Predictions of a model fitted to DFT for known or invented materials (not simulated directly).

We ran ML-DFT-r2SCAN on K3Ce2AgSe6 (C2/m) and found that its m_h is 3 m0. We ran ML-r2SCAN+U+rVV10 on GeV2O7 (R-3, No. 148) (remark: without LO-TO splitting) and found that its highest-frequency Γ mode without LO–TO splitting is 1041 cm⁻¹. When VP3W12O4 (C2) is calculated with ML-DFT-r2SCAN, the ħω_p is 2.4 eV. We ran ML-r2SCAN+rVV10 on Ga2(SeO4)(TeO3)(OH)2 (P21/m) and found that its m_h is 7 m0. When Ca6NiGe3Pt4 (P21/m, No. 11) is calculated with ML-DFT-r2SCAN, the bulk modulus K is 70 GPa. When ZrZn2SnO6 (Pnma, No. 62) is calculated with ML-DFT-r2SCAN, the α_V/3 at room temperature is 7 10⁻⁶/K. We ran ML-r2SCAN+U on Ni2GeF8 (C2/m, No. 12) and found that its bulk modulus K is 86 GPa. When the Cs2Ni2Hf3Se8(001) surface (C2/m, No. 12) (from the bulk band edges) is calculated with ML-r2SCAN+rVV10, the ionization potential is 2.9 eV. When Ca3In8 (C2/m, No. 12) is calculated with ML-DFT-r2SCAN, the ħω_p is 4.4 eV. We ran ML-DFT-r2SCAN on ZrO2 with a CoCa metal gate (remark: a learned potential made the glass) and found that its work of separation with slabs frozen at the interface geometry is 2.8 J/m². When ZrO2 with a crystalline Ti3Ru metal gate is calculated with ML-DFT-r2SCAN (remark: a learned potential made the glass), the work of separation with slabs frozen at the interface geometry is 4.6 J/m². When Cu2CoF9 (P21, No. 4) is calculated with ML-r2SCAN+U, the estimated band gap is 1.2 eV.